Within ML-r²SCAN, CrRu4Ge2Al in P4/mmm is found to have a lead of parallel spins over the best other order of -20 meV per magnetic atom.
Within ML-r2SCAN+U, Hf3Ti3CrTe3O24 in P42/nmc is found to have a magnetisation of 0.003 T.
NbInB in Cmcm was studied in ML-r²SCAN, where its reflectance (550 nm) equals 51.0 %.
A neutral missing strontium atom (VSr) in CaSrRhPd in F-43m (in the strontium-rich limit) was studied in ML-r²SCAN, where its unrelaxed formation energy equals 2.96 eV.
ThGa4C4 in I4/m was studied in ML-r²SCAN, where its predicted band gap with spin-orbit coupling equals 0.02 eV.
Within ML-r2SCAN+rVV10, Ag(001) in contact with rock salt-type NaCl(001) is found to have a spacing of 3.06 Å.
Within ML-r²SCAN, Cu2InGe in P21/m is found to have an elastic constant (C12) of 69 GPa.
Ge7Se13 in P21/c was studied in ML-r2SCAN+U and HSE06, where its electronic polarisability equals 80 Å³ per formula unit.
LuHS in P-6m2 was studied in ML-DD-r2SCANH with spin-orbit coupling, where its excess of the least direct gap over the band gap by DD-r2SCANH equals 0.473 eV.
Within ML-r²SCAN, CaFe2Pd4Au6 in Imm2 is found to have a rms Fermi velocity of 4.65 ×10⁵ m/s.
Within ML-r2SCAN+rVV10, Y5PSe4 in R-3m is found to have a net moment of 0.000 μB/atom.
Ba3Ta2O8 in C2/c (at T = 300 K) was studied in ML-r²SCAN, where its lattice thermal conductivity equals 2.22 W/(m K).